CaO2H2(0001)/cubic ZnS(100)
functional: ML-r2SCAN+rVV10 with HSE06 band edges
band offset VBM(film) − VBM(substrate): -2.3 eV

SrCO3(100)/ZnTe(110)
functional: ML-r2SCAN+rVV10 with HSE06 band edges
band offset VBM(film) − VBM(substrate): -2.8 eV

Li3TaO4(001)/LaSF(001)
functional: ML-r2SCAN+rVV10 with HSE06 band edges
band offset VBM(film) − VBM(substrate): -1.4 eV

BaSiO3(001)/WS2(0001)
functional: ML-r2SCAN+rVV10 with HSE06 band edges
band offset VBM(film) − VBM(substrate): -1.2 eV

KH(100)/zinc-blende BN(110)
functional: ML-r2SCAN+rVV10 with HSE06 band edges
band offset VBM(film) − VBM(substrate): 2.3 eV

Ag2MoO4(110)/PbF2(111)
functional: ML-r2SCAN+rVV10 with HSE06 band edges
band offset VBM(film) − VBM(substrate): 1.1 eV

SrTiN2(001)/ZrS3(001)
functional: ML-r2SCAN+rVV10 with HSE06 band edges
band offset VBM(film) − VBM(substrate): 1.4 eV

Mg2Ge(110)/IrF3(10-14)
functional: ML-r2SCAN+rVV10 with HSE06 band edges
band offset VBM(film) − VBM(substrate): 1.2 eV

ScAl3C3(0001)/Tl2PtCl6(110), lattice match 3
functional: ML-r2SCAN+rVV10 with HSE06 band edges
band offset VBM(film) − VBM(substrate): 2.0 eV

NaI(100)/CuInTe2(110)
functional: ML-r2SCAN+rVV10 with HSE06 band edges
band offset VBM(film) − VBM(substrate): -1.8 eV

Amm2 La4O4Se3(100) on F-43m ZnTe(110)
functional: ML-r2SCAN+rVV10 with HSE06 band edges
band offset VBM(film) − VBM(substrate): -0.7 eV

Pm-3m Ca3PN(110) on P42/mnm SnO2(110)
functional: ML-r2SCAN+rVV10 with HSE06 band edges
band offset VBM(film) − VBM(substrate): 3.4 eV